Estimates for ideal, clean interfaces

Compound; Functional; Remark; Result
Hf2Ge(101) on a SrCO3(101) substrate; ML-estimated r2SCAN+rVV10; this method failed a lab check: work of separation; interface separation energy 1.04 J/m²
Pnnm PtGe2(010) on I4/mmm SnF4(001); ML-estimated r2SCAN+rVV10; this method failed a lab check: work of separation; interface separation energy 0.34 J/m²
BiCuS2(001) on an Au2O3(100) substrate; ML-estimated r2SCAN+rVV10; -; interface separation energy 1.52 J/m²
TaIr3(111) on a ScPt(111) substrate; ML-estimated r2SCAN+rVV10; -; interface separation energy 3.77 J/m²
LaB6(111) on a Mo2GaC(0001) substrate; ML-estimated r2SCAN+rVV10; -; interface separation energy 4.02 J/m²
Ni3Ge(110) on a Hf3Si2(110) substrate; ML-estimated r2SCAN+rVV10; -; interface separation energy 5.52 J/m²
HfN(100) on a LiC(101) substrate; ML-estimated r2SCAN+rVV10; this method failed a lab check: work of separation; interface separation energy 1.38 J/m²
Ta6S(001) on a VNi3(101) substrate; ML-estimated r2SCAN+rVV10; -; interface separation energy 5.19 J/m²
HoRh(110) on a CaCN2(11-20) substrate; ML-estimated r2SCAN+rVV10; this method failed a lab check: work of separation; interface separation energy 1.05 J/m²
ScPt(110) on a MnF2(100) substrate; ML-estimated r2SCAN+rVV10; this method failed a lab check: work of separation; interface separation energy 1.92 J/m²
Au(111) on a TaO2(110) substrate; ML-estimated r2SCAN+rVV10; -; interface separation energy 1.35 J/m²
P-3m1 Ge2Sb2Te5(0001) on P63/mmc WSe2(0001); ML-estimated r2SCAN+rVV10; -; interface separation energy 0.27 J/m²
R-3c Zr3O(10-11) on P21/c Pd7Se2(001); ML-estimated r2SCAN+rVV10; -; interface separation energy 4.28 J/m²
TiAl(101) on CaMoO4(112) (scheelite structure); ML-estimated r2SCAN+rVV10; this method failed a lab check: a work of adhesion's change between two substrates; work of interfacial separation per unit area 1.75 J/m²
Al(111) on TaN-ended TaN(0001) (ε-TaN structure); ML-estimated r2SCAN+rVV10; this method has passed no lab check, and failed one on pairs that react; work of interfacial separation per unit area 2.25 J/m²
Co(0001)/B-terminated Ta2B(001) interface; ML-estimated r2SCAN+rVV10; this method has passed no lab check, and failed one on pairs that react; work of interfacial separation per unit area 4.83 J/m²